Machine-learning estimates for possibly hypothetical materials.

ML-HSE06 run on Zr2Sb2O7 (Pnma) finished: electronic permittivity = 5.20
ML-HSE06 run on Ra(ClO3)2 (Fdd2) finished: electronic permittivity = 2.50
ML-HSE06 run on YGeBO5 (#15) finished: electronic permittivity = 3.42
ML-HSE06 run on Ni3Cd2ZnLa6S15 (#4) finished: electronic permittivity = 6.79
ML-r²SCAN run on H10C9 (#2) finished: electronic permittivity = 2.82
ML-r²SCAN+rVV10 and HSE06 run on UCa2Tl2S6 (#12) finished: electronic permittivity = 5.75
ML-r²SCAN and r²SCAN+rVV10 run on magnesium polonide (#128) finished: electronic permittivity = 6.14
ML-r²SCAN and r²SCAN+rVV10 run on Cu3NaS2 (#164) finished: electronic permittivity = 6.22
ML-r²SCAN run on CoFe2Se2S (Pmmn) finished: electronic permittivity by r2SCAN = 10.7
ML-HSE06 run on Zr2In2O5Se2 (#139) finished: electronic permittivity = 5.68
ML-r²SCAN run on Mo2Dy2IBrO8 (#122) finished: electronic permittivity by r2SCAN = 4.08
ML-r²SCAN run on C8H13NO3S (#4) finished: electronic permittivity = 2.52
ML-r²SCAN run on VCuAgCsTe4 (#40) finished: electronic permittivity by r2SCAN = 7.94
ML-HSE06 run on TaAgBa3O6 (#167) finished: electronic permittivity = 4.03
ML-HSEsol run on ZnMg3Se4 (#137) finished: electronic permittivity = 4.58
ML-r²SCAN and r²SCAN+rVV10 run on In2Nb2Sr3Ba2O13 (#216) finished: electronic permittivity = 4.28